Surrogate-model predictions

We ran estimated r²SCAN+rVV10 on Sm(0001)/Mo<sub>3</sub>B<sub>2</sub>(110) and found that its ideal work of separation (W<sub>sep</sub>) is 3.99 J m⁻².